ML-r²SCAN predicts that rhombohedral ordered MnSi0.25Ge0.75 in R-3, #148 has an interband ε2 (3 eV) of 14.9. ML-r²SCAN gives the (100) surface of Mg3Sc4O9 in P-1 (from the bulk band edges) an electron affinity of 1.30 eV. ML-r²SCAN gives tetragonal GaMoHf2 in P4/mmm, #123 an absorption of a small sphere in water (400 to 700 nm) of 8.96 μm²/μm³. ML-r²SCAN+rVV10 predicts that orthorhombic C2H5N3O in Pca2_1, #29 has an electron density of states mass of 6.4 m_e. ML-r²SCAN gives tetragonal FeTiSb4 in I4/mcm, #140 a reflectance (633 nm) of 55.6 %. ML-r²SCAN predicts that hexagonal GaMnY3S7 in P6_3, #173 has a Curie Weiss temperature of -326 K. ML-r²SCAN predicts that tetragonal Cu2Ni9Sc in P4/mmm, #123 has an interband ε2 (1.25 eV) of 39.1. ML-r²SCAN+rVV10 predicts that Fd-3m TiW(110) [bcc (110)]/I-42d CuGaSe2(101), lattice match 2 has an interface dipole of -0.16 eV. ML-r²SCAN with HSE06's shift predicts that amorphous Ga92Ag5Nb3 oxide (remark: a learned potential made the glass; this method failed a lab check) has a refractive index at 633 nm of 1.918. ML-r²SCAN shifted to the HSE06 gap predicts that NiTh2Se4 in Cm has a birefringence at 589 nm of 0.53. ML-r²SCAN + spin-orbit coupling predicts that triclinic PbThP2O8 in P-1, #2 has a conduction spin splitting of 0.0 meV. ML-r²SCAN predicts that hexagonal CuSc3SiS7 in P6_3, #173 has an estimated least direct gap slope with log volume of 1.04 eV.